# Machine-learning estimates for real and hypothetical materials (not simulated directly)

When non-crystalline Si0.4Nb0.35B0.25O2.05 is calculated with ML-r2SCAN+rVV10 (remark: a learned potential made the glass), the ρ is 2.9 g/cm³. We ran ML-r2SCAN+rVV10 on non-crystalline Te0.4Sc0.35In0.16Si0.09 (remark: a learned potential made the glass) and found that its ρ is 5.0 g/cm³.